ML-r2SCAN meta-GGA predicts that NiIn4Ga [C2/m, #12] has a permittivity at 633 nm (ε2) of 30.2.

ML-r2SCAN meta-GGA predicts that Y5Nb [Cmmm, #65] has a permittivity at 633 nm (ε2) of 17.2.

ML-r2SCAN meta-GGA gives Zr2Zn2Cu [P4/mbm, #127] a permittivity at 633 nm (ε2) of 21.4.

ML-r2SCAN meta-GGA predicts that Ca2Ga2Si3 [P1] has a permittivity at 633 nm (ε2) of 19.0.

ML-r2SCAN meta-GGA predicts that RhCoZnSn [F-43m, #216] has a permittivity at 633 nm (ε2) of 18.7.

ML-r2SCAN meta-GGA gives Ti3Zn7Fe24WN2 [I4/mmm, #139] a permittivity at 633 nm (ε2) of 23.4.

ML-r2SCAN meta-GGA predicts that Mg6AlSe8 [Fm-3m, #225] has a permittivity at 633 nm (ε2) of 0.7.

ML-r2SCAN meta-GGA predicts that TiNbCaRu [P4mm, #99] has a permittivity at 633 nm (ε2) of 21.7.

ML-r2SCAN meta-GGA gives SrCa6Y2Pd6 [P21] a permittivity at 633 nm (ε2) of 10.3.

ML-r2SCAN meta-GGA gives GdMgNi2SnAu3 [P4mm, #99] a permittivity at 633 nm (ε2) of 16.0.

ML-r2SCAN meta-GGA predicts that VAl6Au [P4/mmm, #123] has a permittivity at 633 nm (ε2) of 35.6.

ML-r2SCAN meta-GGA gives YPdAgGa [F-43m, #216] a permittivity at 633 nm (ε2) of 10.7.

ML-r2SCAN meta-GGA predicts that LaFe2Ga [R-3m, #166] has a permittivity at 633 nm (ε2) of 17.4.

ML-r2SCAN meta-GGA predicts that ScAu2 [P6/mmm, #191] has a permittivity at 633 nm (ε2) of 13.8.

ML-r2SCAN meta-GGA predicts that YCu6Ir [Pm, #6] has a permittivity at 633 nm (ε2) of 20.9.

ML-r2SCAN meta-GGA predicts that LaCu4Al2 [Pnma, #62] has a permittivity at 633 nm (ε2) of 19.2.

ML-r2SCAN meta-GGA predicts that La5Ag2Sb3Pd6Pb3 [P4/n, #85] has a permittivity at 633 nm (ε2) of 17.3.

ML-r2SCAN meta-GGA gives Th5Os2Au2 [Cmce, #64] a permittivity at 633 nm (ε2) of 21.8.

ML-r2SCAN meta-GGA gives ScTh4N4 [I4/m, #87] a permittivity at 633 nm (ε2) of 11.2.

ML-r2SCAN meta-GGA gives Bi3Tl [Fm-3m, #225] a permittivity at 633 nm (ε2) of 19.5.

ML-r2SCAN meta-GGA predicts that Li3Ni8Rh6O21 [R-3] has a permittivity at 633 nm (ε2) of 4.3.

ML-r2SCAN meta-GGA predicts that Rh3BiSe [Pmc21, #26] has a permittivity at 633 nm (ε2) of 24.5.

ML-r2SCAN+rVV10 predicts that Ti4PdTeSe2 [P2/m, #10] has a permittivity at 633 nm (ε2) of 15.2.

ML-r2SCAN meta-GGA predicts that Ca3ZrAlCu4Pt [F-43m, #216] has a permittivity at 633 nm (ε2) of 16.1.

ML-r2SCAN meta-GGA gives Sr2ScGe [P21/m] a permittivity at 633 nm (ε2) of 12.5.

ML-r2SCAN meta-GGA gives Ti8C3NS4 [R-3m] a permittivity at 633 nm (ε2) of 11.8.

ML-r2SCAN meta-GGA predicts that AmSc2AlN [P4/mmm] has a permittivity at 633 nm (ε2) of 20.9.

ML-r2SCAN meta-GGA gives Ti2CuH2 [I4/mmm] a permittivity at 633 nm (ε2) of 15.9.

ML-r2SCAN meta-GGA predicts that TbIrSn2 [P21/m, #11] has a permittivity at 633 nm (ε2) of 17.3.

ML-r2SCAN meta-GGA predicts that Fe2Ir [I4/mmm] has a permittivity at 633 nm (ε2) of 23.1.

ML-r2SCAN meta-GGA predicts that Zr2Pt3Zn2 [C2/m, #12] has a permittivity at 633 nm (ε2) of 18.9.

ML-r2SCAN meta-GGA gives La2Zr6ScTi3N7 [Cmcm] a permittivity at 633 nm (ε2) of 15.2.